Machine-learning estimates, not calculations

| compound | symmetry | system | functional | remark | result |
|---|---|---|---|---|---|
| C | Fd-3m | Ga on C's site next to interstitial Ni | estimated HSE06 | shallow levels aren't counted | (0/-1) level measured from the valence band maximum 3.58 eV |
| β-Si3N4 | - | nearest-neighbour pair of a single N vacancy and the Si vacancy | ML-estimated HSE06 | - | association energy for v_N(+1) + v_Si(-1) → v_N–v_Si(0) 3.63 eV |
| m-hafnia | - | complex of an interstitial vanadium atom and a Sn dopant on a Hf site | estimated HSE | - | association energy for E_F at the CBM (> 0 is attractive) 0.04 eV |
| zinc-blende ZnTe | - | 0 state of the interstitial Ta atom | estimated r2SCAN | - | activation energy for migration 1.4 eV |
| ZnO | P63mc | mobile interstitial Bi in the +3 charge state, wurtzite | estimated HSE06 | - | rate-limiting migration barrier 1.27 eV |
| β-Ga2O3 | - | La in place of one Ga atom paired with an extra, interstitial Ga atom | ML-predicted HSE06 | - | E_B (neutral) 0.27 eV |
| HfZrO4 | Pc | La on Hf's site next to interstitial O, an ordered alloy | ML-predicted HSE06 | - | equilibrium binding energy at the host's own trapped hole's level 0.56 eV |
| zinc-blende InP | - | substitutional As on the In sublattice paired with As replacing an In atom | estimated HSE06 | shallow levels aren't counted | transition level for +2/+1 relative to the VBM 0.89 eV |